Compound; Symmetry; Theory; Heat of formation [eV/atom]
AlMo3N5; C2/m; ML-r2SCAN; -0.7
La3Sc2AlO9; P-3c1; ML-r²SCANh; -3.8